A fitted model's guesses for real and hypothetical materials.

[ML-r²SCAN+rVV10] Al₃Ni₂BiS₇ (Pnnm), neutral S monovacancy (VS), S-rich conditions: defect formation enthalpy ΔH_f = 2.9 eV